Surrogate-model predictions

{"formula": "monoclinic HfO2", "case": "Mg-on-Hf substitution paired with Si at a site normally held by O at nearest-neighbour distance", "xc": "ML-HSE06", "remark": "shallow levels aren't counted", "-2/-3 ionization level above the VBM [eV]": 4.1}
{"formula": "bulk hexagonal BN", "case": "one Nb atom in place of a host B atom with As on the B sublattice as its nearest neighbour", "xc": "ML-predicted HSE06", "remark": "shallow levels aren't counted", "transition level above valence band (+2/+1) [eV]": 2.07}
{"formula": "ZrO2", "sg": "P42/nmc", "case": "interstitial Mo atom carrying total charge +2, tetragonal", "xc": "estimated r2SCAN", "energy barrier for diffusion (excluding formation) [eV]": 2.44}
{"formula": "bixbyite In2O3", "sg": "Ia-3", "case": "interstitial Cu atom directly beside the Mn_i defect", "xc": "estimated HSE06", "remark": "shallow levels aren't counted", "location of ε(+1/0) above the valence band edge [eV]": 2.58}